Rough figures, taken from calculations and perturbed at random.

When the tetragonal ZnSiAs₂(100)/TiO₂(112) (I4₁/amd) heterointerface is treated with approximate r2SCAN+rVV10 with HSE06 band edges, the CBO (ZnSiAs₂ relative to TiO₂) is about 0.61 eV.
Approximate r2SCAN+rVV10 with HSE06 band edges | the hexagonal MgMoN₂(101̄2)/orthorhombic SrZrO₃(010) heterointerface | CBO (MgMoN₂ relative to SrZrO₃) | -0.7 eV
For the orthorhombic Cs₂S(001)/orthorhombic BiInO₃(100) heterointerface, the CBO (Cs₂S relative to BiInO₃) expected from approximate r2SCAN+rVV10 with HSE06 band edges is about 0.2 eV.
Density functional theory with approximate r2SCAN+rVV10 with HSE06 band edges puts the CBO (Pb₂ZrTiO₆ relative to MgS) for I4mm Pb2ZrTiO6(110) [perovskite (100)] on Fm-3m MgS(100) at about -1.15 eV.
With exchange and correlation described by approximate r2SCAN+rVV10 with HSE06 band edges, the CBO (K₃As relative to SnS) for the hexagonal K₃As(101̄0)/orthorhombic SnS(100) heterointerface is -0.48 eV.
Within approximate r2SCAN+rVV10 with HSE06 band edges, the CBO (BAs relative to MgS) for the cubic BAs(110)/cubic MgS(100) heterointerface comes to -1.15 eV.
Question: For the tetragonal CuAlTe₂(110)/orthorhombic SnS(100) heterointerface, what is the CBO (CuAlTe₂ relative to SnS) in approximate r2SCAN+rVV10 with HSE06 band edges? Answer: 0.8 eV.
Going by approximate r2SCAN+rVV10 with HSE06 band edges, the CBO (SiC relative to ZnGeN₂) for 6H SiC(0001)B on Pna21 ZnGeN2(100) should be about 0.5 eV.
Modelling the 4H SiC(101̄0)/orthorhombic Cu₃AsS₄(110) heterointerface with approximate r2SCAN+rVV10 with HSE06 band edges, one finds that the CBO (SiC relative to Cu₃AsS₄) is 1.0 eV.
Turning to Fm-3m TmN(100) on I-42m Ag2BaGeS4(001) (remark: 4f levels left out), the approximate r2SCAN+rVV10 with HSE06 band edges CBO (TmN relative to Ag₂BaGeS₄) amounts to -0.2 eV.
The approximate r2SCAN+rVV10 with HSE06 band edges data give the CBO (MgAs₄ relative to Ga₂AsP) for P41212 MgAs4(100) on P-4m2 Ga2AsP(112) [zincblende (110)] as -0.29 eV.
For reference, the approximate r2SCAN+rVV10 with HSE06 band edges CBO (CaO₂ relative to WO₃) for I4/mmm CaO2(001) on P4/nmm WO3(001) is about 4.18 eV.
The approximate r2SCAN+rVV10 with HSE06 band edges value of the CBO (Sr₃P₂O₈ relative to RbCl) for the rhombohedral Sr₃P₂O₈(0001)/cubic RbCl(100) heterointerface is about 1.72 eV.
With the approximate r2SCAN+rVV10 with HSE06 band edges functional, the CBO (Sr₂Ta₂O₇ relative to TlInS₂) for the orthorhombic Sr₂Ta₂O₇(010)/hexagonal TlInS₂(101̄2) heterointerface works out to 2.1 eV.
What does approximate r2SCAN+rVV10 with HSE06 band edges give for the CBO (CdCN₂ relative to BiOCl) of the rhombohedral CdCN₂(011̄2)/tetragonal BiOCl(001) heterointerface? about 3.52 eV.
Method: approximate r2SCAN+rVV10 with HSE06 band edges; property: CBO (ScAlN₂ relative to MgBe₂N₂); structure: the orthorhombic ScAlN₂(100) [wurtzite (11-20)]/trigonal MgBe₂N₂(0001) heterointerface; value: about -1.5 eV.
